A fitted model's guesses for materials that may not exist (not simulated directly).

Calculations on amorphous Si95Ta5 at 2.399 g/cm³ with ML-r2SCAN+rVV10 (remark: a learned potential made the glass) yield an E-modulus of 121 GPa.
Calculations on SnSe(010) [Cmcm] deposited on rhombohedral RbDyS2(0001) with ML-r2SCAN+rVV10 (remark: this method failed a lab check) yield a work of separation (WoS) of 0.27 J/m^2.
With ML-r2SCAN+rVV10, we obtain for Br6CdInK in P-31c an estimated band gap of 3.29 eV.
Calculations on Ag3NiY(001) surface in Pnma with ML-DFT (r2SCAN) yield a surface energy γ of 1.14 J/m^2.
Calculations on K(110) on MgGa2O4(001) (spinel structure) with ML-r2SCAN+rVV10 (remark: this method failed a lab check) yield an interfacial cleavage energy of 0.50 J/m^2.
Calculations on Al2In2SnS7 in Pmn21 with ML-DFT (r2SCAN) yield a static relative permittivity of 13.4.
With ML-r2SCAN with HSE06 band edges, we obtain for an YPt2/4H-SiC(000-1) Schottky junction (remark: this method failed a lab check) an n-type Schottky barrier of 1.08 eV.
With ML-hybrid DFT (HSE06), we obtain for CaCu2O3(012) surface in Pmma (from the bulk band edges) an ionisation energy of 5.69 eV.
Calculations on B_Si in CdCu2S3SeSi in Cm (in the growth limit that most favours this defect) with ML-r2SCAN with HSE06 band edges (remark: further charges may be stable) yield a formation energy for EF in the middle of the band gap of 0.85 eV.
With ML-r2SCAN+rVV10, we obtain for ordered Sn0.5Ge0.5S2(111) surface in C2/m a surface energy γ of 0.32 J/m^2.
With ML-r2SCAN+rVV10, we obtain for In2Ga7AlN10 in P1 a shear modulus of 99 GPa.
With ML-DFT (r2SCAN), we obtain for a neutral O vacancy in Co2HfO6 in P-31m (O-rich) a formation energy E_f of 2.37 eV.
With ML-hybrid DFT (HSE06), we obtain for Cs3Bi2LaSe3S3 in Cm an estimated band gap of 2.21 eV.
Calculations on N vacancy in Sr2TaN3 in C2/c with ML-hybrid DFT (HSE06) (remark: further charges may be stable) yield an E(+/0) - E_VBM of 2.63 eV.
With ML-DFT (r2SCAN), we obtain for Bi3Ge3LaS3Te9 in R3c (temperature: 300) an isotopically pure average lattice thermal conductivity at 300 K (r2SCAN, BTE) of 0.42 W/(m·K).
Calculations on AuInLaPd(0001) surface in R3m with ML-DFT (r2SCAN) yield a work function of 2.96 eV.
With ML-HSE06 + SOC, we obtain for the Ga0.25In0.75As/In0.375Al0.5Ga0.125As interface on a (001) AlSb substrate (remark: this method failed a lab check) a band offset VBM(In0.75Ga0.25As) − VBM(In0.375Al0.5Ga0.125As) of 0.12 eV.
Calculations on Nb2Si4Tb(100) surface in I4/mmm with ML-DFT (r2SCAN) yield a surface energy γ of 1.68 J/m^2.
With ML-r2SCAN+rVV10, we obtain for ordered SiSe0.25S0.75(1-11) surface in P-1 an ionisation energy of 5.12 eV.
Calculations on half-Heusler LiZnN(100) deposited on orthorhombic AgCu2PS4(010) with ML-r2SCAN+rVV10 (remark: this method failed a lab check) yield a work of separation (WoS) of 1.21 J/m^2.
Calculations on amorphous zirconium hafnium barium oxynitride (Hf/(Zr+Hf+Ba) = 0.12, Ba/(Zr+Hf+Ba) = 0.12, N/(N+O) = 0.27) with ML-DFT (r2SCAN) (remark: a learned potential made the glass) yield a static k value of 24.0.
With ML-DFT (r2SCAN), we obtain for MoO8RuSr3 in P2_1/c (remark: without LO-TO splitting) a maximum zone-center phonon frequency (no LO-TO splitting) of 805 1/cm.
With ML-DFT (r2SCAN), we obtain for Mg2PdTe2(110) surface in I-42d an ionisation energy of 4.65 eV.
With ML-r2SCAN with HSE06 band edges, we obtain for Na on Ca's site in Sr4CaO5 in I4/m (in the growth that favours it most) (remark: further charges may be stable) a formation energy for EF in the middle of the band gap of -0.74 eV.